Surrogate-model predictions for real and hypothetical materials (not first-principles results)

We ran ML-r2SCAN+rVV10 with HSE06 band edges on the ML molybdenum disulfide/nickel monoaluminide (110) interface (remark: this method failed a lab check) and found that its Schottky barrier to the conduction band is 0.61 eV. We ran ML-r2SCAN+rVV10 on the ML tungsten disulfide/Ti2CCl2 interface and found that its unrelaxed W_sep is 0.30 J/m2. We ran ML-r2SCAN meta-GGA on skutterudite Co2Ge3Se3 and found that its formation energy is -0.33 eV per atom. When Mg3BeTe4 (space group P-43m) is calculated with ML-r2SCAN+rVV10, the m_h is 0.86 m_e. We ran ML-r2SCAN meta-GGA on a (111)-oriented surface of NiCo2Si (space group Pnma) and found that its specific surface energy is 2.26 J/m2. We ran ML-r2SCAN+rVV10 with HSE06 band edges on Ni(001) on SrF2(111) (fluorite structure) and found that its Schottky barrier to the conduction band is 3.34 eV. When ZnS0.875Te0.125/Te on Ge(001) is calculated with ML-HSE06 with spin–orbit coupling (remark: this method failed a lab check), the CBM of Te relative to ZnS0.875Te0.125 is -0.26 eV. When a (105)-oriented surface of Cu2LaInS4 (space group I-4) is calculated with ML-r2SCAN+rVV10, the specific surface energy is 0.67 J/m2. We ran ML-RPBE on the (111) surface of Pd3Sb (space group Pm-3m) and found that its energy of adsorption of COOH (GGA-RPBE) is -0.25 eV. We ran ML-r2SCAN+rVV10 on tetragonal AgYTe2(100) grown on rhombohedral magnesium cyanamide (01-12) (remark: this method failed a lab check) and found that its interfacial work of separation is 0.23 J/m2. When Y2PdAl (space group Fm-3m) is calculated with ML-r2SCAN meta-GGA, the ρ(300 K) is 32.4 micro-ohm cm. We ran ML-r2SCAN+rVV10 on TaAt2Cl4 (space group Pnnm) and found that its m_h is 2.60 m_e.